Surrogate-model predictions

P4/nmm ZrSiS(001) on I4/mmm Sr4P2O(001) was studied in ML-r²SCAN+rVV10 (remark: this method failed a lab check: work of separation), where its work per unit area to separate the interface into two free surfaces equals 0.6 J m⁻².